Machine-learning estimates, not calculations

## Pt(001)/WO$_{2}$(100)
ML-estimated r2SCAN+rVV10 results
remark: this method has passed no lab check, and failed one on pairs that react
ideal work of separation (W$_{sep}$): 2.26 J/m2

## ZrCl$_{2}$(0001) on a RbCaF$_{3}$(110) substrate
ML-estimated r2SCAN+rVV10 results
separation work: 0.19 J/m2

## Re(10-10) on a KF(100) substrate
ML-estimated r2SCAN+rVV10 results
remark: this method failed a lab check: work of separation
separation work: 0.53 J/m2

## NbSe$_{2}$(0001) on an YSb(100) substrate
ML-estimated r2SCAN+rVV10 results
separation work: 0.72 J/m2